Approximate values from a learned model for real and hypothetical materials.

With ML-DFT-r2SCAN, we obtain for the (010) facet of AcRh4Au (Cmmm, no. 65) an O adsorption energy (r2SCAN) of -0.94 eV.